{"compound": "GaIn4AlS9", "space_group": "P-1", "method": "ML-r2SCAN+rVV10 shifted to the HSE06 gap", "589 nm absorption coefficient due to k-conserving transitions [per μm]": 0}